| Compound | Symmetry | Method | ion-clamped dielectric constant (r²SCAN) |
|---|---|---|---|
| K₄PbSb₃ | P4̄3n | ML-r2SCAN | 8.2 |